Machine-learning estimates, not calculations

{"compound": "Im-3m Nb(111) on P-3m1 Ni2In3(01-11)", "method": "ML-r2SCAN+rVV10", "separation work [J m-2]": 3.09}
{"compound": "hexagonal Ti(0001) on a tetragonal Ta₂Ni(110) substrate", "method": "ML-r2SCAN+rVV10", "separation work [J m-2]": 5.51}
{"compound": "hexagonal NbB₂(0001) on a hexagonal AlN(0001)A substrate", "method": "ML-r2SCAN+rVV10", "remark": "this method failed a lab check: work of separation", "separation work [J m-2]": 4.4}
{"compound": "Pa-3 PdAs2(110) on Pmmn CuTe(001)", "method": "ML-r2SCAN+rVV10", "separation work [J m-2]": 0.41}
{"compound": "cubic Fe(100) on a fcc Pt(111) substrate", "method": "ML-r2SCAN+rVV10", "separation work [J m-2]": 5.01}
{"compound": "P4/mmm TaRu(110) on Pm-3m MgAg(100)", "method": "ML-r2SCAN+rVV10", "separation work [J m-2]": 2.87}
{"compound": "Pnma MoO3(100) on P4mm BaTiO3(110)", "method": "ML-r2SCAN+rVV10", "separation work [J m-2]": 0.41}
{"compound": "cubic TaN(100) on a hexagonal SrAg₅(101̄0) substrate", "method": "ML-r2SCAN+rVV10", "separation work [J m-2]": 1.48}
{"compound": "cubic K₂O(110) on a SnSe(111) [Cmcm] substrate", "method": "ML-r2SCAN+rVV10", "separation work [J m-2]": 1.13}
{"compound": "tetragonal MnPd(101) on a rhombohedral B₆As(011̄2) substrate", "method": "ML-r2SCAN+rVV10", "remark": "this method failed a lab check: work of separation", "separation work [J m-2]": 2.71}
{"compound": "R-3m B13C2(01-12) on P63/mmc Mg(0001)", "method": "ML-r2SCAN+rVV10", "separation work [J m-2]": 2.79}
{"compound": "I4/mcm Ta2Ni(110) on C2/c Pd5B2(201)", "method": "ML-r2SCAN+rVV10", "separation work [J m-2]": 4.68}
{"compound": "MAX-phase Ti₂AlN(0001) on a trigonal SrSb₂O₆(101̄2) substrate", "method": "ML-r2SCAN+rVV10", "remark": "this method failed a lab check: work of separation", "separation work [J m-2]": 3.87}
{"compound": "tetragonal FePt(001) on a rhombohedral NaHF₂(112̄0) substrate", "method": "ML-r2SCAN+rVV10", "remark": "this method failed a lab check: work of separation", "separation work [J m-2]": 0.57}
{"compound": "trigonal PtSe₂(0001) on an antifluorite Na₂O(111) substrate", "method": "ML-r2SCAN+rVV10", "remark": "this method failed a lab check: work of separation", "separation work [J m-2]": 0.53}
{"compound": "Fm-3m La(111) on P63/mmc Dy(10-11)", "method": "ML-r2SCAN+rVV10", "separation work [J m-2]": 1.91}
{"compound": "P63/mmc Ti2GaC(0001) on P21/c Co2Al9(101)", "method": "ML-r2SCAN+rVV10", "separation work [J m-2]": 4.14}
{"compound": "cubic LaSn₃(100) on a tetragonal TaAs(001) substrate", "method": "ML-r2SCAN+rVV10", "separation work [J m-2]": 3.29}
{"compound": "rhombohedral Ni₃C(011̄2) on a MAX-phase Ti₂GaN(0001) substrate", "method": "ML-r2SCAN+rVV10", "separation work [J m-2]": 5.19}
{"compound": "Pna21 ZnCl2(100) on 6H SiC(10-10)", "method": "ML-r2SCAN+rVV10", "separation work [J m-2]": 1.46}
{"compound": "delafossite PtCoO₂(0001) on an orthorhombic MgTi₂O₅(001) substrate", "method": "ML-r2SCAN+rVV10", "remark": "this method failed a lab check: work of separation", "separation work [J m-2]": 2.69}
{"compound": "TiN(001) bonded to rutile-structured ZnF₂(110)", "method": "ML-r2SCAN+rVV10", "remark": "this method failed a lab check: a work of adhesion's change between two substrates", "ideal work of separation (W_sep) [J m-2]": 1.05}
{"compound": "cubic LaZn(110) on a tetragonal ZrO₂(100) substrate", "method": "ML-r2SCAN+rVV10", "remark": "this method failed a lab check: work of separation", "separation work [J m-2]": 2.47}
{"compound": "Pm-3m TbZn(110) on P4mm BaTiO3(210)", "method": "ML-r2SCAN+rVV10", "remark": "this method failed a lab check: work of separation", "separation work [J m-2]": 2.16}